Surrogate-model predictions

We ran ML-HSE06 on N_{i}–Lu_{Ga} in GaN (remark: shallow levels aren't counted) and found that its (0/−1) acceptor level above the valence band is 2.42 eV.
When interstitial Li next to interstitial Mn in monoclinic HfO2 (space group P21/c) is calculated with ML-predicted HSE06 (remark: shallow levels aren't counted), the (+3/+2) triple donor level above the valence band is 2.48 eV.
We ran surrogate HSE06 on Sc_{Ga}–P_{O} in monoclinic Ga2O3 and found that its pairing energy for neutral defects (positive = bound) is -0.3 eV.
When V_{Zr}–Y_{Zr} in ordered Hf0.5Zr0.5O2 (space group Pc) (an ordered alloy) is calculated with surrogate HSE06 (remark: shallow levels aren't counted), the (−1/−2) double acceptor level above the valence band is 1.81 eV.